Neural-network predictions for possibly hypothetical materials.

## Na2Si2S5 in #63
ML-HSE06 results
predicted electronic band gap: 4.3 eV